Surrogate-model predictions

Calculations on vacancy-assisted diffusion of substitutional phosphorus on arsenic sites in zinc blende GaAs (charge state +3) with ML-estimated HSE06 yield a migration barrier of 1.99 eV.
Calculations on vacancy-assisted diffusion of substitutional arsenic on oxygen sites in polar orthorhombic HfO₂ (charge state -1) with surrogate HSE06 yield a migration barrier of 3.12 eV.
Calculations on zirconium diffusing interstitially in anatase TiO₂ (charge state +2) with surrogate HSE06 yield a migration barrier of 1.49 eV.
Calculations on B on Si's site next to interstitial vanadium (V, which isn't a vacancy) in Si2N2O in Cmc21 with surrogate HSE06 yield a binding energy (positive if they attract) (B_Si(-1) + vanadium_i(0) → B_Si–vanadium_i(-1)) of 0.51 eV.
Calculations on rhenium diffusing interstitially in rhombohedral LiTaO₃ (charge state +2) with surrogate r2SCAN yield a migration barrier of 1.9 eV.
Calculations on a gallium–germanium defect pair (Ga_W–Ge_W) in 2H-WSe₂ with ML-estimated HSE06 (remark: shallow levels aren't counted) yield a transition level above valence band (-1/-2) of 0.64 eV.
With estimated r2SCAN, we obtain for molybdenum diffusing interstitially in wurtzite ZnO (charge state +3) a migration barrier of 1.25 eV.
With surrogate HSE06, we obtain for a vacancy–fluorine defect pair (V_O–Fᵢ) in α-quartz SiO₂ in No. 154 a binding energy (positive if they attract) (v_O(+2) + F_i(-1) → v_O–F_i(+1)) of 4.79 eV.
Calculations on carbon diffusing interstitially in corundum Al₂O₃ (charge state +2) with estimated r2SCAN yield a migration barrier of 2.44 eV.
With surrogate HSE06, we obtain for an aluminum–phosphorus defect pair (Al_Mo–P_S) in molybdenite (MoS₂) in No. 194 a binding energy (positive if they attract) (Al_Mo(-1) + P_S(-1) + h⁺ → Al_Mo–P_S(-1)) of 0.29 eV.
Calculations on a phosphorus–vacancy defect pair (P_O–V_Y) in cubic Y₂O₃ with ML-estimated HSE06 (remark: shallow levels aren't counted) yield a transition level below conduction band (-3/-4) of 1.53 eV.
Calculations on a barium–germanium defect pair (Ba_Zr–Ge_Zr) in monoclinic ZrO₂ with surrogate HSE06 yield a binding energy (positive if they attract) (between neutral defects) of 1.46 eV.